## NaBa4Sb3O12 (Im-3m)
ML-r2SCAN+rVV10 results
bulk modulus: 127 GPa

## (001)-oriented triclinic C18S2F10 surface (#2)
ML-r2SCAN+rVV10 results
E_vac − E_VBM: 6.16 eV

## interface between molybdenum(110) and tantalum nitride (11−20) (ε-TaN type)
ML-r2SCAN+rVV10 results
remark: this method failed a lab check
W_sep: 3.61 J m⁻²

## orthorhombic Na2NiZnAl3Si2 (#44)
ML-DFT-r2SCAN results
bulk modulus: 55 GPa

## monoclinic Ba8Sr2Zn (#12)
ML-DFT-r2SCAN results
predicted band gap Eg: 0.00 eV

## amorphous Ge62N35Sr3 oxide
ML-r2SCAN with HSE06's shift results
remark: a learned potential made the glass; this method failed a lab check
predicted Tauc gap energy ET: 4.62 eV

## interface between indium(101) and Pb-terminated tetragonal perovskite-structured lead titanate (100)
ML-r2SCAN+rVV10 with HSE06 band edges results
Schottky barrier Φn: 1.08 eV

## Nb8CB7 (Fm-3m), C and B on each other's sites, charge: 0
ML-DFT-r2SCAN results
antisite pair formation energy (nearby sites): 0.97 eV